Properties predicted by machine learning for materials that may not exist (not calculations)

[ML-DFT (r2SCAN)] Y3Ti3Co6B7 (C2/c): E_form = -0.51 eV atom⁻¹
[ML-HSE06 with spin-orbit coupling where it matters, averaged at 300 K, over all directions] Ga₃PO₃ (Pc), carriers: holes: average hole effective mass (HSE06) = 1.12 m₀
[ML-hybrid DFT (HSE06)] InCd₂AgS₄ (I4̄2m), Mg replacing In (remark: further charges may be stable): acceptor ionization energy (0/-) = 0.10 eV
[ML-r2SCAN+rVV10] NbSr₃P₃O (Pnma), (0 0 1) surface plane, from the bulk band edges: E_vac − E_VBM = 3.89 eV
[ML-r2SCAN+rVV10] a-Si₀.₄₆W₀.₃₁Al₀.₁₂Sc₀.₁₁Ox (remark: a learned potential made the glass): elastic modulus = 50.3 GPa
[ML-r2SCAN+rVV10] GaBr₂F (Pnna): effective mass of holes = 2.74 m₀
[ML-DFT (r2SCAN)] BaLa2Zr2 (P21/m): ħω_p = 2.10 eV
[ML-hybrid DFT (HSE06)] AuNa₃O₂ (P4₂/mnm): high-frequency dielectric constant = 3.16